# Output of a DFT surrogate for known or invented materials

According to ML-DFT-r2SCAN, the (201) surface of Sc3Ir2Ag (P4/mmm) has a surface energy γ of 1.69 J m⁻².
According to ML-DFT-r2SCAN, a (105)-oriented surface of Cu3Zr2 (I4/mmm, No. 139) has a surface energy γ of 1.81 J m⁻².
According to ML-r2SCAN+rVV10, a (001)-oriented surface of Cs2Nb3O10Sr2 (I4/mmm, No. 139) has a surface energy γ of 0.15 J m⁻².
According to ML-DFT-r2SCAN, a (001)-oriented surface of Cd2HoNbO6 (P21, No. 4) has a surface energy γ of 1.13 J m⁻².
According to ML-r2SCAN+rVV10, a (0001)-oriented surface of dihafnium sulfide (P63/mmc, No. 194) has a surface energy γ of 1.81 J m⁻².
According to ML-DFT-r2SCAN, a (101)-oriented surface of BaMg9Rh2 (I41/amd, No. 141) has a surface energy γ of 0.82 J m⁻².
At the ML-r2SCAN+rVV10 level, a (001)-oriented surface of lanthanum vanadate (I41/a, No. 88) shows a surface energy γ of 0.88 J m⁻².
At the ML-r2SCAN+D4 level, a (10-17)-oriented surface of aluminum monotelluride (R3m, No. 160) shows a surface energy γ of 0.46 J m⁻².
At the ML-DFT-PBEsol level, a (0001)-oriented surface of ScTi3 (P63/mmc, No. 194) shows a surface energy γ of 1.93 J m⁻².
According to ML-DFT-PBEsol, a (111)-oriented surface of CTe3Zr5 (C2/m, No. 12) has a surface energy γ of 0.90 J m⁻².
According to ML-DFT-r2SCAN, a (0001)-oriented surface of CoMn2Pt2Ta2W4 (P-62m, No. 189) has a surface energy γ of 2.60 J m⁻².
According to ML-DFT-r2SCAN, a (010)-oriented surface of CaFeN4 (P-1, No. 2) has a surface energy γ of 0.56 J m⁻².
According to ML-DFT-r2SCAN, a (11-26)-oriented surface of barium carbonate (P63/mmc, No. 194) has a surface energy γ of 0.42 J m⁻².
At the ML-DFT-r2SCAN level, a (01-15)-oriented surface of Al3Ba2Mn (R-3m, No. 166) shows a surface energy γ of 0.64 J m⁻².
According to ML-DFT-r2SCAN, a (023)-oriented surface of C2Cu4Si (Cmcm, No. 63) has a surface energy γ of 1.07 J m⁻².
According to ML-DFT-r2SCAN, the (001) surface of CaCe2PdO5 (C2) has a surface energy γ of 1.04 J m⁻².
At the ML-r2SCAN+rVV10 level, the (20-3) surface of YTeSe4 (C2/m) shows a surface energy γ of 0.23 J m⁻².
At the ML-DFT-r2SCAN level, a (101)-oriented surface of B4BaFe4 (P42/n, No. 86) shows a surface energy γ of 1.39 J m⁻².
According to ML-DFT-r2SCAN, a (10-10)-oriented surface of Co3Mn (P63/mmc, No. 194) has a surface energy γ of 2.01 J m⁻².
According to ML-r2SCAN+rVV10, a (01-15)-oriented surface of BiSb2Te4 (R-3m, No. 166) has a surface energy γ of 0.27 J m⁻².
At the ML-DFT-r2SCAN level, a (203)-oriented surface of SSe4Si5Ti5 (Pnma, No. 62) shows a surface energy γ of 0.93 J m⁻².
At the ML-r2SCAN+U level, the (110) surface of LiFeP2O7 (P21/m) shows a surface energy γ of 0.61 J m⁻².
At the ML-DFT-r2SCAN level, a (001)-oriented surface of C7H8BrNO2S (P21/c, No. 14) shows a surface energy γ of 0.06 J m⁻².
At the ML-r2SCAN+rVV10 level, a (03-32)-oriented surface of IPbSbSeZn (P321, No. 150) shows a surface energy γ of 0.35 J m⁻².